Within ML-RPBE, a (11$\bar{2}$2) slab of Hf$_{5}$Si$_{3}$O in P6$_{3}$/mcm is found to have a ΔE_OH* (RPBE) of -2.05 eV.

The (010) surface of Cu3Al2 in P2/m was studied in ML-DFT-r2SCAN, where its adsorption energy E$_{ads}$ of Cl at the r2SCAN level equals -1.44 eV.

The (112) surface of Zr2IrIn in P4/mmm was studied in ML-DFT-r2SCAN, where its DFT-r2SCAN CO adsorption energy equals -2.36 eV.

The (01-11) surface of Y2Rh12P7 in P-3 was studied in an ML model of the study of adsorption in HSE06+D4 (starting from r2SCAN's structures), where its HSE06-D4 E$_{ad}$ of S equals -2.07 eV.

Within ML-RPBE, a (130) slab of Y$_{4}$GaGeN in Cmcm is found to have a DFT-RPBE adsorption energy E$_{ads}$ of Cl of -2.93 eV.

A (100) slab of Na$_{6}$MgAl$_{4}$SnO$_{12}$ in C2 was studied in an ML model of the study of adsorption in HSE06+D4 (starting from r2SCAN's structures), where its adsorption energy E$_{ads}$ of CO calculated using HSE06 with the D4 dispersion correction equals -0.77 eV.

A (332) slab of KPt$_{4}$Si$_{4}$ in I422 was studied in an ML model of the study of adsorption in HSE06+D4 (starting from r2SCAN+rVV10's structures), where its adsorption energy E$_{ads}$ of CO calculated using HSE06 with the D4 dispersion correction equals -1.38 eV.

Within ML-DFT-r2SCAN, a (010) slab of Ac$_{2}$Co$_{3}$ in Cmcm is found to have an adsorption energy E$_{ads}$ of F at the r2SCAN level of -2.77 eV.

A (013) slab of La$_{2}$ZrCo in Pnma was studied in an ML model of the study of adsorption in HSE06 (starting from r2SCAN's structures), where its energy of adsorption of CO from the Heyd–Scuseria–Ernzerhof (HSE06) functional equals -2.91 eV.

Within ML-RPBE, the (11-20) surface of Zr2Ti2MnCrSi6 in R3m is found to have a DFT-RPBE adsorption energy E$_{ads}$ of Cl of -1.82 eV.

Within ML-DFT-r2SCAN, a (111) slab of MgIn$_{10}$Co$_{3}$ in P2$_{1}$/c is found to have an adsorption energy E$_{ads}$ of F at the r2SCAN level of -1.39 eV.

Within ML-DFT-r2SCAN, a (11$\bar{2}$) slab of SrIn$_{2}$As$_{2}$ in P2/m is found to have an adsorption energy E$_{ads}$ of H at the r2SCAN level of 0.28 eV.

The (010) surface of Ta3Cr3Si5Ge3 in Cmcm was studied in ML-DFT-r2SCAN, where its adsorption energy E$_{ads}$ of H at the r2SCAN level equals -0.17 eV.

A (100) slab of Ni$_{2}$BAlTe$_{4}$ in I$\bar{4}$ was studied in ML-RPBE, where its DFT-RPBE adsorption energy E$_{ads}$ of N equals 0.17 eV.

A (100) slab of YAs in Fm$\bar{3}$m was studied in ML-RPBE, where its DFT-RPBE adsorption energy E$_{ads}$ of H equals 0.90 eV.

Within ML-DFT-r2SCAN, a (001) slab of BaCo$_{2}$As$_{2}$ in I4/mmm is found to have an adsorption energy E$_{ads}$ of N at the r2SCAN level of 0.53 eV.

Within ML-RPBE, the (211) surface of Y5Zr5Sc10Sb6As4 in Pm-3m is found to have a ΔE_CO* (RPBE) of -2.76 eV.

Within an ML model of the study of adsorption in HSE06 (starting from r2SCAN's structures), a (10$\bar{1}$0) slab of TiPd$_{3}$Ir$_{8}$ in P$\bar{3}$m1 is found to have an energy of adsorption of OH from the Heyd–Scuseria–Ernzerhof (HSE06) functional of -0.41 eV.

The (0001) surface of Cu2RuO4 in P31 was studied in ML-RPBE, where its DFT-RPBE adsorption energy E$_{ads}$ of O equals 2.31 eV.

A (10$\bar{1}$1) slab of Y$_{6}$Ta$_{3}$Cr$_{3}$C$_{4}$ in P6$_{3}$/mmc was studied in ML-RPBE, where its DFT-RPBE adsorption energy E$_{ads}$ of N equals -2.47 eV.

Within ML-RPBE, the (01-18) surface of ScAg2Fe9 in R-3m is found to have a ΔE_OH* (RPBE) of -1.22 eV.

Within ML-DFT-r2SCAN, a (10$\bar{2}$) slab of AuBi$_{2}$ in P2$_{1}$/m is found to have an adsorption energy E$_{ads}$ of H at the r2SCAN level of 0.43 eV.

A (100) slab of V$_{2}$CrN$_{2}$ in P4/mbm was studied in ML-BEEF-vdW, on RPBE's structures, where its BEEF-vdW adsorption energy of CO equals -1.70 eV.

A (001) slab of PtTi$_{4}$S$_{8}$ in C2/m was studied in ML-BEEF-vdW, on RPBE's structures, where its ΔE$_{ads}$ of Cl* (DFT, BEEF-vdW) equals -0.21 eV.

The (100) surface of CaYF5 in C2/c was studied in an ML model of the study of adsorption in HSE06 (starting from r2SCAN's structures), where its energy of adsorption of CO from the Heyd–Scuseria–Ernzerhof (HSE06) functional equals -0.08 eV.

Within an ML model of the study of adsorption in HSE06 (starting from r2SCAN's structures), the (112) surface of V8GeSi9As6 in Pmm2 is found to have a ΔE_H* (HSE06) of -0.52 eV.

Within ML-DFT-r2SCAN, a (10$\bar{1}$) slab of Hf$_{2}$TaC$_{2}$ in C2/c is found to have an adsorption energy E$_{ads}$ of F at the r2SCAN level of -2.61 eV.

The (110) surface of Ca3Bi2O in Cmcm was studied in ML-DFT-r2SCAN, where its adsorption energy E$_{ads}$ of Cl at the r2SCAN level equals -2.12 eV.

Within an ML model of the study of adsorption in HSE06+D4 (starting from r2SCAN's structures), a (100) slab of CsAsO$_{3}$ in Pbcm is found to have a HSE06-D4 E$_{ad}$ of N of 3.34 eV.

Within an ML model of the study of adsorption in HSE06 (starting from r2SCAN's structures), a (100) slab of Ca$_{2}$SnGeN$_{4}$ in P$\bar{1}$ is found to have a ΔE_Cl* (HSE06) of -1.17 eV.

The (0001) surface of Pt2B in P63/mmc was studied in an ML model of the study of adsorption in HSE06 (starting from r2SCAN's structures), where its ΔE_H* (HSE06) equals -0.52 eV.

A (130) slab of W$_{3}$CoB$_{3}$ in Cmcm was studied in an ML model of the study of adsorption in HSE06 (starting from r2SCAN+rVV10's structures), where its energy of adsorption of CO from the Heyd–Scuseria–Ernzerhof (HSE06) functional equals -2.20 eV.